the Rh (100)/1L WSSe (S side down) junction was studied in ML-r2SCAN+rVV10, where its unrelaxed separation energy per unit area equals 1.63 J m⁻².

a Ba₀.₅Ca₀.₅Hf₀.₂₅Sn₀.₇₅O₃/SrSnO₃ heterostructure, pseudomorphic on SrTiO₃(001) was studied in an ML model of a dielectric-dependent hybrid + spin-orbit coupling (remark: this method failed a lab check), where its valence band offset Ev(first layer) − Ev(second layer) equals 0.08 eV.

Within ML-r²SCAN, La3Ho3Ge8Pd8 (space group Immm) is found to have a shear modulus μ of 50 GPa.

Within ML-HSE06, Ba₂UMoO₆ (space group #225) is found to have a high-frequency dielectric constant of 5.10.